According to ML-DFT (r2SCAN), orthorhombic Ga5P3Se2O (Pmm2) has an electron polaron effective mass of 0.224 mₑ. According to ML-DFT (r2SCAN), triclinic SrRhON (P1) has an electron polaron effective mass of 1.79 mₑ.